Estimates, from a fitted model

Table. ML-estimated melting point [kelvin].
Hg3SbHN2O11 = 657
K5Cd3As2F21 = 851
Zr3In3Ga3Ir = 1561
Li2CdGeSe4 = 1047
BIr = 1915
Li2CdZrS4 (Pmn21) = 1292
Pr26Rh8In9 = 1078
PmAu = 1756
Sr3Ho4O9 = 2457
Li3LaCl6 = 855
Sr3CaBe8P8 = 1774
KYb3Br10 = 900
NaLu = 924
PbH4Cl3N = 571
In2Cu = 692
Er3Ta = 1694
Cs6Ca3Zr2Si3S16 = 1454
Rb6SrLa2Br14 = 938
Rb3TlI4 = 776
Na9Er2Ag2BiSe10 = 1165
YbGe3 = 1107
BaAgTeF = 1328
In2Pd = 1073
Co2O3 = 1777